ML-DFT-r2SCAN gives Ca3La4Hf3Mg2 in P4/nmm a plasma frequency of 2.23 eV.
ML-DFT-r2SCAN gives a lanthanum disilicide contact on CdZnTe2(001) an interfacial energy per unit area (γ_int) of -0.59 J/m².
ML-DFT-r2SCAN gives the TaKO3(10-11) surface in R-3, rhombohedral an ionization potential of 5.63 eV.
ML-r²SCAN+U gives Cu3Be2O5 in Pmmm an effective mass of a hole (m*_h) of 1.93 mₑ.